At the ML-HSE level, the (10-10) surface plane of NbK2F6 (space group P-3m1, trigonal) (from the bulk band edges) shows a valence band maximum below the vacuum level of 3.66 eV.
At the ML-r2SCAN+rVV10 with HSE06 band edges level, monolayer ZrSe2 in contact with Au(111) (remark: this method failed a lab check) shows an n-SBH of 0.26 eV.
According to ML-HSE, an arsenic substitutional on sulfur (As_S) in zirconium trisulfide (space group Cmcm, orthorhombic) (remark: further charges may be stable) has a (-1/0) CTL above the VBM of 1.26 eV.
According to ML-r²SCAN, amorphous W0.48Li0.29Si0.23 (remark: a learned potential made the glass; the modulus is about 15% above a fully relaxed glass's) has a Young's modulus (Y) of 135 GPa.
At the ML-HSE level, Sn2GeOsS4 (space group P1, triclinic) shows an estimated bandgap of 1.75 eV.
At the ML-r2SCAN with hybrid band edges level, Y2O3 on InGaP2 (remark: a learned potential made the glass; this method failed a lab check) shows a conduction band offset (barrier for electrons) of 1.57 eV.
At the ML-r2SCAN+rVV10 level, monolayer ZrNCl in contact with Td-WTe2 shows an unrelaxed interfacial cleavage energy of 0.22 J/m².
According to ML-HSE06 + spin-orbit coupling, the AlAs1−xSbx (x = 0.6875)/In0.0625Al0.9375As0.9375Sb0.0625 heterojunction, pseudomorphic on GaAs(110) (remark: this method failed a lab check) has a VBM of AlAs0.3125Sb0.6875 relative to In0.0625Al0.9375As0.9375Sb0.0625 of 0.82 eV.
At the ML-r²SCAN level, the (1 0 2) surface plane of Er6C3Te2 (space group C2/m, monoclinic) shows an electron work function of 3.02 eV.
According to ML-r2SCAN with HSE06 band edges, a fluorine substitutional on oxygen (F_O) in Ti3PbO7 (space group P21/m, monoclinic) (in the growth that favours it most) (remark: further charges may be stable) has an energy of defect formation with the Fermi level at the gap centre of -0.55 eV.
At the ML-r²SCAN level, the (0001) surface plane of ordered Zr0.75Ti0.25O2 (space group P-3, trigonal) shows a valence band maximum below the vacuum level of 7.55 eV.
At the ML-HSE06 + spin-orbit coupling level, the AlxGa1−xSb (x = 0.375)/AlAs1−xSbx (x = 0.875) heterojunction, pseudomorphic on InAs(001) (remark: this method failed a lab check) shows a CBM of AlAs0.125Sb0.875 relative to Al0.375Ga0.625Sb of 0.05 eV.
According to ML-r2SCAN+rVV10, amorphous yttrium aluminum silicon oxynitride (Y0.57Al0.27Si0.16O1.035N0.364) (remark: a learned potential made the glass) has an energy of formation of -3.02 eV atom⁻¹.
At the ML-HSE level, Ag2TlN6 (space group C2/m, monoclinic) shows an estimated bandgap of 0.03 eV.
At the ML-r²SCAN level, CoPt4Cu5 (space group P-1) shows a G-modulus of 70 GPa.
At the ML-r²SCAN level, PtRuNb14 (space group Cmmm, orthorhombic) shows a G-modulus of 59 GPa.